Properties predicted by machine learning for known or invented materials (not simulated directly):

Crystal	Functional	Remark	Predicted Tauc gap [eV]
amorphous Hf–Zr–Si–O–N (28.6 at.% Hf, 3.1 at.% Zr, 2.8 at.% Si, 59 at.% O and 6.6 at.% N)	ML-r2SCAN with HSE06's shift	a learned potential made the glass; this method failed a lab check	4.39